Surrogate-model predictions

formula  case  theory  binding energy (positive if they attract) (P_O(+3) + Ti_Hf(0) → P_O–Ti_Hf(+3)) [eV]
monoclinic HfO₂  P_O-Ti_Hf  ML-estimated HSE06  1.45